# ML estimates (not calculations)

With ML-r2SCAN, we obtain for TiMn6Sn6 (P6/mmm, #191) a plasma energy ħω_p of 3.01 eV.
Calculations on BaMgAl2Li2 (P-62m, #189) with ML-r2SCAN yield a plasma energy ħω_p of 3.40 eV.
Calculations on Zr2Sc12BeIn3N15 (Pm-3m, #221) with ML-r2SCAN yield a plasma energy ħω_p of 3.38 eV.
With ML-r2SCAN, we obtain for CaPdPt (Imma, #74) a plasma energy ħω_p of 4.26 eV.
Calculations on ZrYRuGa (F-43m) with ML-r2SCAN yield a plasma energy ħω_p of 3.43 eV.
Calculations on La7Sn3 (C2/m, #12) with ML-r2SCAN yield a plasma energy ħω_p of 2.08 eV.
With ML-r2SCAN, we obtain for Hf3SnC (Cmcm, #63) a plasma energy ħω_p of 3.94 eV.
Calculations on Ti2AgZn3 (P6_3/mmc, #194) with ML-r2SCAN, from the Fermi surface yield a directionally averaged Drude plasma energy of 3.35 eV.
Calculations on Lu2MgGa21Pd16Ru7 (P4/mmm) with ML-r2SCAN yield a plasma energy ħω_p of 3.83 eV.
With ML-r2SCAN, we obtain for Mn2PAg16 (R3m) a plasma energy ħω_p of 4.33 eV.
With ML-r2SCAN, we obtain for Sr2Co3GaGe4 (P-4m2, #115) a plasma energy ħω_p of 2.61 eV.
Calculations on CsZr6V3Sb2 (P6/mmm, #191) with ML-r2SCAN yield a plasma energy ħω_p of 2.08 eV.
With ML-r2SCAN, we obtain for CaU2Al2Ge2 (P-6m2, #187) a ħω_p (r²SCAN) of 1.77 eV.
Calculations on ordered Ca0.4Sr0.6K (F-43m, #216) with ML-r2SCAN yield a plasma energy ħω_p of 2.75 eV.
Calculations on Y3Ta2Al5Zn4 (Cmmm, #65) with ML-PBEsol, from the Fermi surface yield a directionally averaged Drude plasma energy of 2.80 eV.
With ML-r2SCAN, we obtain for VWSi2 (P4/nmm, #129) a ħω_p (r²SCAN) of 3.57 eV.
With ML-r2SCAN, we obtain for BaAgPt2Ir (I-4m2, #119) a plasma energy ħω_p of 3.07 eV.
Calculations on ScTa2Co9 (R-3m, #166) with ML-r2SCAN yield a plasma energy ħω_p of 2.70 eV.
Calculations on La3Rh7B2 (I4/mmm, #139) with ML-r2SCAN yield a plasma energy ħω_p of 3.40 eV.
With ML-r2SCAN, we obtain for Mg3Pd2Ga7 (C2/c, #15) a plasma energy ħω_p of 4.66 eV.
Calculations on ZrCu2Si2 (P-3m1, #164) with ML-r2SCAN yield a plasma energy ħω_p of 4.08 eV.
Calculations on Al2ZrN3 (Immm, #71) with ML-r2SCAN yield a plasma energy ħω_p of 4.84 eV.
Calculations on Hf3Cu3Pt4Au2 (C2/m, #12) with ML-r2SCAN yield a plasma energy ħω_p of 3.64 eV.
Calculations on SrRu4Sn6 (I-42m) with ML-r2SCAN yield a plasma energy ħω_p of 1.33 eV.
With ML-r2SCAN+rVV10, we obtain for ordered SnS0.5Se0.5 (R3m, #160) a plasma energy ħω_p of 0.98 eV.
Calculations on YFe2Rh2B (Cmm2, #35) with ML-r2SCAN yield a plasma energy ħω_p of 2.51 eV.
With ML-r2SCAN, we obtain for La8Y4Hf3Mg6Pd3 (Fdd2, #43) a plasma energy ħω_p of 1.65 eV.
With ML-r2SCAN, we obtain for Mg5Au6P (Cmmm, #65) a plasma energy ħω_p of 5.50 eV.
With ML-r2SCAN, we obtain for RuO3 (Immm, #71) a plasma energy ħω_p of 3.67 eV.
Calculations on Sc3Hf2Si4 (P4_12_12, #92) with ML-r2SCAN yield a plasma energy ħω_p of 1.70 eV.
With ML-r2SCAN, we obtain for CsPd2P4 (I-42m, #121) a plasma energy ħω_p of 2.90 eV.
Calculations on Th2MnRh3 (Cmmm, #65) with ML-r2SCAN yield a plasma energy ħω_p of 3.47 eV.